# Predictions of a model fitted to DFT (not simulated directly)

| formula | space group | functional | density-of-states mass m_d* for holes [mₑ] |
|---|---|---|---|
| As1 Fe1 H6 N2 O4 | Pnma, No. 62 | ML-r²SCAN+U | 6.9 |
| YFeSc2O6 (yttrium iron scandium oxide) | P21, No. 4 | ML-r²SCAN+U | 8.7 |
| Ca3YP3 (calcium yttrium phosphide) | P21/c, No. 14 | ML-r²SCAN+rVV10 | 1.02 |
| Ta2NbO7Cl | Cmmm | ML-DFT (r2SCAN) | 4.4 |
| GaIrMo3S8 (gallium iridium molybdenum sulfide) | R3m, No. 160 | ML-DFT (r2SCAN) | 7.6 |
| MgInPTe | Pmn21 | ML-r²SCAN+rVV10 | 1.08 |
| H1 N1 Th1 | R-3m, No. 166 | ML-DFT (r2SCAN) | 2.29 |
| Cs2BiNpS4 (cesium bismuth neptunium sulfide) | P2/m, No. 10 | ML-r²SCAN+rVV10 | 7.0 |
| C10H4Ba2O9 | C2/c, No. 15 | ML-DFT (r2SCAN) | 9.4 |
| C18H20N2O6Tc2 | P1 | ML-r²SCAN+rVV10 | 14.2 |
| KAlS3 (potassium aluminum sulfide) | P3, No. 143 | ML-r²SCAN+rVV10 | 4.7 |
| C7H10Bi2O5 | P-1 | ML-r²SCAN+rVV10 | 4.1 |
| Cl5 In4 Se3 Tl1 | P21/c, No. 14 | ML-r²SCAN+rVV10 | 3.12 |
| Tl4Th3US12 (thallium thorium uranium sulfide) | Im-3m, No. 229 | ML-r²SCAN+rVV10 | 3.78 |
| H6 Na2 O6 Pd1 | P-3, No. 147 | ML-r²SCAN+rVV10 | 8.3 |
| K3 O8 P2 Tm1 | P21/m, No. 11 | ML-DFT (r2SCAN) | 13.4 |
| Rb4La3BiS8 (rubidium lanthanum bismuth sulfide) | R-3m, No. 166 | ML-r²SCAN+rVV10 | 4.4 |
| K3Ca2NpSe6 (potassium calcium neptunium selenide) | P1, No. 1 | ML-r²SCAN+rVV10 | 6.4 |
| As1 Be2 In1 Te2 | Cmc21, No. 36 | ML-r²SCAN+rVV10 | 0.75 |
| H10 N2 O2 S13 | P-1, No. 2 | ML-r²SCAN+rVV10 | 6.9 |
| Rb4PbTiO6 (rubidium lead titanium oxide) | Amm2, No. 38 | ML-r²SCAN+U | 11.6 |
| ordered Rb1.5Na0.5MoO4 | P-3m1, No. 164 | ML-DFT (r2SCAN) | 15.4 |
| C12H32Au2Br8N2O6 | P-1, No. 2 | ML-r²SCAN+rVV10 | 7.4 |
| Ca1 Mg1 O16 Ra2 W4 | P-3, No. 147 | ML-DFT (r2SCAN) | 8.4 |
| P5H9N3S | P-1 | ML-r²SCAN+rVV10 | 4.2 |
| BiInAl2Se6 | C2/c | ML-r²SCAN+rVV10 | 2.28 |
| AuScS2 (gold scandium sulfide) | R3m, No. 160 | ML-DFT (r2SCAN) | 1.10 |
| Cu7 Hg2 La1 S8 Zn2 | Pc, No. 7 | ML-DFT (r2SCAN) | 1.86 |
| F5 Ir4 Te7 | P1, No. 1 | ML-r²SCAN+U | 2.56 |
| NaSrYCl6 | P-31c | ML-r²SCAN+rVV10 | 6.8 |
| Ba3Cr2PbO9 (barium chromium lead oxide) | C2, No. 5 | ML-r²SCAN+U | 7.0 |
| F1 K1 La1 Sb1 | P4/nmm, No. 129 | ML-DFT (r2SCAN) | 2.47 |